Machine-learning estimates, not calculations

## polar orthorhombic HfO2 [Pca2_1, No. 29], Lu_Hf–N_O
ML-estimated HSE06 results
binding energy (positive if they attract) (Lu_Hf(-1) + N_O(+1) → Lu_Hf–N_O(0)): 0.26 eV